formula & symmetry & case & functional & remark & result \\
\hline
Ba₃O₈P₂ & R-3m & neutral vacant O site, in the oxygen-rich limit & ML-r2SCAN+U & - & defect formation enthalpy ΔH_f 5.4 eV \\
NbB₂ (11-20)/TiN (100) & - & - & ML-r2SCAN+rVV10 & this method failed a lab check & work of interfacial separation 2.4 J/m² \\